Surrogate-model predictions

Crystal	Space group	System	Functional	Remark	Result
2H-tungsten disulfide	-	interstitial nickel atom complexed with phosphorus incorporated on the sulfur sublattice (Ni_i–P_S)	surrogate HSE	shallow levels aren't counted	transition level ε(0/−) measured from the VBM 1.16 eV
copper(I) oxide (Cu2O)	Pn-3m, No. 224	P_i migration, cuprite, singly positive	ML-predicted r²SCAN	-	migration barrier 0.74 eV
β-silicon nitride	P63/m, No. 176	tin incorporated on the silicon sublattice complexed with silver incorporated on the silicon sublattice (Sn_Si–Ag_Si)	surrogate HSE	shallow levels aren't counted	transition level ε(0/−) measured from the VBM 0.94 eV
zinc blende Si0.5Ge0.5	F-43m, No. 216	interstitial nitrogen atom complexed with phosphorus incorporated on the silicon sublattice (N_i–P_Si), ordered alloy	ML-HSE	-	association energy for Fermi level at the valence band maximum (isolated defects minus complex) 0.08 eV
zircon-type ZrSiO4	-	sodium incorporated on the silicon sublattice complexed with boron incorporated on the zirconium sublattice (Na_Si–B_Zr)	ML-HSE	shallow levels aren't counted	transition level ε(3−/4−) measured from the VBM 3.26 eV
4H-SiC	P63mc	Cl on C's site next to Cl on Si's site	ML-HSE	-	association energy for Cl_C^2+ + Cl_Si^+ ⇌ (Cl_C–Cl_Si)^3+ (isolated defects minus complex) 1.76 eV
gallium nitride (GaN)	-	interstitial oxygen atom complexed with cadmium incorporated on the gallium sublattice (O_i–Cd_Ga)	ML-predicted HSE	-	association energy for Cd_Ga^0 + O_i^0 ⇌ (Cd_Ga–O_i)^0 (isolated defects minus complex) 0.73 eV
silicon (Si)	-	interstitial manganese atom complexed with carbon on a lattice site (Mn_i–C_Si)	ML-estimated HSE	-	association energy for C_Si^0 + Mn_i^2+ ⇌ (C_Si–Mn_i)^2+ (isolated defects minus complex) -0.09 eV
TiO2	P42/mnm	Re migration by the interstitial mechanism, rutile, charge +5	estimated HSE	-	migration barrier 1.83 eV
aluminum oxide (Al2O3)	R-3c, No. 167	Va_Al-mediated Cd_Al diffusion, corundum, net charge -4	surrogate HSE	-	migration barrier 2.42 eV
rhombohedral LaAlO3	R-3c	Sn on Al's site next to interstitial N	ML-predicted HSE	shallow levels aren't counted	transition level ε(2+/+) measured down from the CBM 3.26 eV
aluminum nitride (AlN)	-	phosphorus incorporated on the nitrogen sublattice complexed with magnesium incorporated on the aluminum sublattice (P_N–Mg_Al)	ML-HSE	-	association energy for Mg_Al^0 + P_N^3+ + h⁺ ⇌ (Mg_Al–P_N)^4+ (isolated defects minus complex) 2.75 eV
zinc oxide (ZnO)	-	Sr_i migration, doubly positive	ML-estimated r²SCAN	-	migration barrier 0.7 eV
monoclinic hafnia	-	native oxygen interstitial complexed with barium incorporated on the hafnium sublattice (O_i–Ba_Hf)	ML-HSE	shallow levels aren't counted	transition level ε(+/0) measured from the VBM 0.84 eV
zinc-blende ZnS	F-43m	Al on Zn's site next to F on S's site	ML-estimated HSE	-	association energy for Al_Zn^+ + F_S^+ ⇌ (Al_Zn–F_S)^2+ (isolated defects minus complex) -0.34 eV
antiferrodistortive STO	-	tin incorporated on the strontium sublattice complexed with calcium incorporated on the titanium sublattice (Sn_Sr–Ca_Ti)	surrogate HSE	shallow levels aren't counted	transition level ε(+/0) measured from the VBM 0.55 eV
IGZO (InGaZnO4)	P2/m, No. 10	Ca_i migration, ordered crystalline, doubly positive	estimated HSE	-	migration barrier 1.12 eV
ordered Hf0.5Zr0.5O2	Pc, No. 7	selenium incorporated on the oxygen sublattice complexed with potassium incorporated on the hafnium sublattice (Se_O–K_Hf), ordered alloy	estimated HSE	shallow levels aren't counted	transition level ε(+/−) measured from the VBM 2.11 eV
molybdenite (molybdenum disulphide)	P63/mmc, No. 194	vacant sulfur site complexed with silicon incorporated on the molybdenum sublattice (Va_S–Si_Mo)	ML-estimated HSE	-	association energy for Si_Mo^- + Va_S^- ⇌ (Si_Mo–Va_S)^2- (isolated defects minus complex) 0.49 eV
c-indium(III) oxide	-	native oxygen interstitial complexed with an interstitial chlorine atom (O_i–Cl_i)	ML-estimated HSE	shallow levels aren't counted	transition level ε(+/−) measured down from the CBM 0.65 eV
magnesium oxide (MgO)	-	rhenium incorporated on the magnesium sublattice complexed with lithium incorporated on the magnesium sublattice (Re_Mg–Li_Mg)	ML-estimated HSE	-	association energy for Li_Mg^- + Re_Mg^- ⇌ (Li_Mg–Re_Mg)^2- (isolated defects minus complex) -0.28 eV
quartz-type germania	-	interstitial cobalt atom complexed with magnesium incorporated on the germanium sublattice (Co_i–Mg_Ge)	surrogate HSE	-	association energy for Mg_Ge^0 + Co_i^+ ⇌ (Mg_Ge–Co_i)^+ (isolated defects minus complex) 2.62 eV
Y2O3	Ia-3	Co migration by the interstitial mechanism, bixbyite, charge +3	estimated HSE	-	migration barrier 1.7 eV
zircon-type hafnium silicate	-	silicon-on-hafnium antisite defect complexed with magnesium incorporated on the hafnium sublattice (Si_Hf–Mg_Hf)	ML-predicted HSE	-	association energy for Mg_Hf^2- + Si_Hf^- ⇌ (Mg_Hf–Si_Hf)^3- (isolated defects minus complex) -0.25 eV